Surrogate-model predictions

At the surrogate HSE06 level, Mn interstitial migration in rhombohedral LiTaO₃ (lithium metatantalate) (R3c, no. 161) (rhombohedral, charge state +3) shows a migration barrier of 1.8 eV.
According to ML-estimated r2SCAN, Mo interstitial migration in cubic CaF₂ (calcium difluoride) (Fm3̄m, no. 225) (fluorite-type, charge state +1) has a migration barrier of 1.82 eV.
According to ML-estimated r2SCAN, Ru migration by the interstitial mechanism in Y3Al5O12 (Ia-3d) (garnet, charge 0) has a migration barrier of 1.13 eV.
At the surrogate r2SCAN level, S interstitial migration in cubic C (carbon) (Fd3̄m, no. 227) (diamond-cubic, charge state +1) shows a migration barrier of 3.38 eV.
According to estimated r2SCAN, Hf migration by the vacancy mechanism in Ta (Im-3m) (bcc, on Ta's site, paired with a vacancy of Ta) has a migration barrier of 0.99 eV.
At the estimated HSE06 level, Nb migration by the interstitial mechanism in MgO (Fm-3m) (rock-salt, charge +5) shows a migration barrier of 3.48 eV.
According to ML-r2SCAN, P migration by the vacancy mechanism in TaC (Fm-3m) (rock-salt, on C's site, paired with a vacancy of C) has a migration barrier of 3.75 eV.
At the ML-HSE06 level, Sn interstitial migration in tetragonal InGaAs₂ (P4̄m2, no. 115) (ordered zinc-blende, charge state +1) shows a migration barrier of 0.74 eV.
At the estimated r2SCAN level, Bi interstitial migration in monoclinic Ga₂O₃ (gallia) (C2/m, no. 12) (β-phase, charge state +5) shows a migration barrier of 1.85 eV.
According to ML-estimated r2SCAN, Ca interstitial migration in hexagonal MoS₂ (molybdenum(IV) sulfide) (P6₃/mmc, no. 194) (bulk 2H, charge state +2) has a migration barrier of 1.42 eV.
According to ML-r2SCAN, Si interstitial migration in cubic ZnS (zinc(II) sulfide) (F4̄3m, no. 216) (zinc-blende, charge state +4) has a migration barrier of 2.08 eV.
According to ML-predicted HSE06, N interstitial migration in monoclinic ZrO₂ (zirconium oxide) (P2₁/c, no. 14) (monoclinic, charge state +1) has a migration barrier of 2.68 eV.
According to ML-r2SCAN, H migration by the interstitial mechanism in BAs (F-43m) (zinc-blende, charge -1) has a migration barrier of 1.1 eV.
At the surrogate r2SCAN level, diffusion of the P_Ga-V_Ga complex in GaAs (gallium monoarsenide) (charge state -1) shows a migration barrier of 2.76 eV.
According to surrogate r2SCAN, diffusion of the Fe_In-V_In complex in cubic In₂O₃ (indium sesquioxide) (Ia3̄, no. 206) (bixbyite, charge state -2) has a migration barrier of 2.13 eV.
At the estimated r2SCAN level, Ru interstitial migration in ZnO (zinc monoxide) (charge state +3) shows a migration barrier of 1.26 eV.